ML estimates for possibly hypothetical materials (not first-principles results).

[ML-HSE06 + SOC] In0.4375Al0.3125Ga0.25Sb/InAs on a (001) In0.125Al0.875Sb substrate (remark: this method failed a lab check): valence band offset ΔEv (positive if lower in InAs) = 0.42 eV
[ML-HSE06 + SOC] CdS0.25Se0.75/InAs on InP(110) (remark: this method failed a lab check): valence band offset ΔEv (positive if lower in InAs) = -1.01 eV
[ML-HSE06 + SOC] GaAs0.5Sb0.5/Al0.5625Ga0.4375P on GaAs0.8125P0.1875(001) (remark: this method failed a lab check): valence band offset ΔEv (positive if lower in Al0.5625Ga0.4375P) = 1.40 eV
[ML-HSE06 + SOC] Zn0.0625Cd0.9375S/Al0.75Ga0.25As0.8125Sb0.1875 on a (001) GaSb substrate (remark: this method failed a lab check): valence band offset ΔEv (positive if lower in Al0.75Ga0.25As0.8125Sb0.1875) = -1.30 eV
[ML-HSE06 + SOC] In0.125Ga0.875N/In0.0625Ga0.9375N on a (10−10) In0.3125Al0.6875N substrate (remark: this method failed a lab check): valence band offset ΔEv (positive if lower in In0.0625Ga0.9375N) = 0.05 eV
[ML-HSE06 + SOC] In0.8125Ga0.1875As/CdS0.75Te0.25 on GaSb(001) (remark: this method failed a lab check): valence band offset ΔEv (positive if lower in CdS0.75Te0.25) = 0.67 eV
[ML-HSE06 + SOC] AlAs0.0625P0.9375/In0.75Ga0.25P on InSb(110) (remark: this method failed a lab check): valence band offset ΔEv (positive if lower in In0.75Ga0.25P) = -0.13 eV
[ML-HSE06 + SOC] Al0.875Ga0.125As0.875P0.125/ZnSe0.9375Te0.0625 on a (001) AlAs substrate (remark: this method failed a lab check): valence band offset ΔEv (positive if lower in ZnSe0.9375Te0.0625) = 0.33 eV
[ML-HSE06 + SOC] InAs/In0.25Ga0.75As0.375P0.625 on InP(001) (remark: this method failed a lab check): valence band offset ΔEv (positive if lower in In0.25Ga0.75As0.375P0.625) = 0.19 eV
[ML-HSE06 + SOC] In0.8125Al0.1875As/Al0.625Ga0.375As0.375Sb0.625 on a (001) In0.375Al0.625As substrate (remark: this method failed a lab check): valence band offset ΔEv (positive if lower in Al0.625Ga0.375As0.375Sb0.625) = -0.32 eV
[ML-HSE06 + SOC] GaAs/GaP on a (001) GaAs substrate (remark: this method failed a lab check): valence band offset ΔEv (positive if lower in GaP) = 0.28 eV
[ML-HSE06 + SOC] Zn0.125Cd0.6875Mg0.1875S/Ge on a (001) GaAs substrate (remark: this method failed a lab check): valence band offset ΔEv (positive if lower in Ge) = -2.05 eV